| crystal | space group | functional | v_F,rms [×10⁵ m/s] |
|---|---|---|---|
| Cu2Ag3PtAu2 | Cm | ML-r2SCAN meta-GGA | 9.6 |
| Sr₃Ga₂Si₂ | Immm | ML-r2SCAN meta-GGA | 4.86 |
| Ti₃FePd₂ | Cm | ML-r2SCAN meta-GGA | 2.57 |
| Sr₃Mg₆Co₂CuPt₂ | C2/m | ML-r2SCAN meta-GGA | 3.51 |